Task: estimate the ML-r2SCAN meta-GGA result for orthorhombic La3Ni4Ge4 [#71].
Answer: Poisson coefficient 0.34

Task: estimate the ML-r2SCAN meta-GGA result for tetragonal La5Hg3 [#140].
Answer: Poisson coefficient 0.36

Task: estimate the ML-r2SCAN meta-GGA result for tetragonal EuTlSbF [#129].
Answer: Poisson coefficient 0.31

Task: estimate the ML-r2SCAN meta-GGA result for tetragonal MgPd2Be2 [#127].
Answer: Poisson coefficient 0.32

Task: estimate the ML-r2SCAN meta-GGA result for Ca10Nb6V4O35 [P1].
Answer: Poisson coefficient 0.28

Q: What does ML-r2SCAN meta-GGA give for hexagonal AuP [#194]?
A: The Poisson coefficient is 0.38.

Task: estimate the ML-r2SCAN meta-GGA result for tetragonal Mg5Pd4Al [#123].
Answer: Poisson coefficient 0.34

Task: estimate the ML-r2SCAN meta-GGA result for tetragonal YbPt4Al8 [#139].
Answer: Poisson coefficient 0.27

Task: estimate the ML-r2SCAN meta-GGA result for orthorhombic LaCu2Au [#63].
Answer: Poisson coefficient 0.39

Q: What does ML-r2SCAN meta-GGA give for monoclinic NaNd2SO6 [#14]?
A: The Poisson coefficient is 0.29.

Task: estimate the ML-r2SCAN meta-GGA result for orthorhombic Rb12MgHg3F20 [#40].
Answer: Poisson coefficient 0.33

Q: What does ML-r2SCAN meta-GGA give for monoclinic Zr8Pd2Ni [#12]?
A: The Poisson coefficient is 0.35.

Q: What does ML-r2SCAN meta-GGA give for orthorhombic MnFe2Al2 [#65]?
A: The Poisson coefficient is 0.26.

Q: What does ML-r2SCAN meta-GGA give for tetragonal Al3Cu2Ir [#123]?
A: The Poisson coefficient is 0.30.

Q: What does ML-r2SCAN+rVV10 give for monoclinic Sr2CaYTe4 [#10]?
A: The Poisson coefficient is 0.25.

Q: What does ML-r2SCAN+U give for tetragonal BaGdCo2O5 [#123]?
A: The Poisson coefficient is 0.29.

Q: What does ML-r2SCAN meta-GGA give for Ti2Nb [I4/mmm]?
A: The Poisson coefficient is 0.41.

Task: estimate the ML-r2SCAN meta-GGA result for monoclinic Y2Ir2Sn [#15].
Answer: Poisson coefficient 0.35

Task: estimate the ML-r2SCAN meta-GGA result for SrNaCu2P2 [P-3m1].
Answer: Poisson coefficient 0.25

Task: estimate the ML-r2SCAN meta-GGA result for YHfCo4 [F-43m].
Answer: Poisson coefficient 0.36

Task: estimate the ML-r2SCAN meta-GGA result for Al8In [I4/mmm].
Answer: Poisson coefficient 0.34

Task: estimate the ML-r2SCAN meta-GGA result for hexagonal Fe3Ir3Cu2Nb [#189].
Answer: Poisson coefficient 0.34

Q: What does ML-r2SCAN+U give for Sr3Sc2TiO8 [Ama2]?
A: The Poisson coefficient is 0.26.

Q: What does ML-r2SCAN+U give for rhombohedral Li6La2Al6Ti2O19 [#148]?
A: The Poisson coefficient is 0.25.